Formula	Space group	Case	Theory	Ionization energy [eV]
Be₂SiS₄	P2₁	(1 0 0) surface, from the bulk band edges	ML-hybrid DFT (HSE06)	7.28
LiTl₃Si₂Se₆	Pmm2	(1 1 1) surface, from the bulk band edges	ML-hybrid DFT (HSE06)	5.20
ordered BeTe₀.₈Se₀.₂	I4̄	(1 1 2) surface, from the bulk band edges	ML-hybrid DFT (HSE06)	5.83
CuBe₄CoO₆	P3̄m1	(0001) surface, from the bulk band edges	ML-hybrid DFT (HSE06)	5.46